Predictions of a model fitted to DFT for materials that may not exist (not first-principles results)

| Compound | Symmetry | Method | B$_0$ [GPa] |
|---|---|---|---|
| monoclinic CuGaGeS | Cc | ML-r2SCAN meta-GGA | 76 |
| tetragonal Mn-Rh-Zn compound MnRhZn$_2$ | I4/mmm | ML-DFT (PBEsol) | 152 |